# ML estimates for known or invented materials

When B2 Nb1 Ru6 V8 (space group Cmmm, #65) is calculated with ML-DFT (r2SCAN), the absorption cross section per unit volume of a small sphere in water from 400 to 700 nm is 7.5 μm²/μm³.

When Au2 Mg1 Pd1 (space group P4/mmm, #123) is calculated with ML-DFT (r2SCAN), the absorption cross section per unit volume of a small sphere in water from 400 to 700 nm is 21 μm²/μm³.

We ran ML-DFT (r2SCAN) on Sb2 Si4 Y5 Zr5 (space group P-42m, #111) and found that its absorption cross section per unit volume of a small sphere in water from 400 to 700 nm is 15 μm²/μm³.

We ran ML-DFT (r2SCAN) on As2 Au1 Ta1 (space group Cmce, #64) and found that its absorption cross section per unit volume of a small sphere in water from 400 to 700 nm is 11 μm²/μm³.

When Sr2Cu5Si3 (space group Ibam) is calculated with ML-DFT (r2SCAN), the absorption cross section per unit volume of a small sphere in water from 400 to 700 nm is 28 μm²/μm³.

When CaIr2Si2 (space group I4/mmm) is calculated with ML-DFT (r2SCAN), the absorption cross section per unit volume of a small sphere in water from 400 to 700 nm is 18 μm²/μm³.

When Al3 Au2 Ir1 Zr3 (space group P-62m, #189) is calculated with ML-DFT (r2SCAN), the absorption cross section per unit volume of a small sphere in water from 400 to 700 nm is 15 μm²/μm³.

When Ba3 Ge4 Pd4 (space group I-43m, #217) is calculated with ML-DFT (r2SCAN), the absorption cross section per unit volume of a small sphere in water from 400 to 700 nm is 21 μm²/μm³.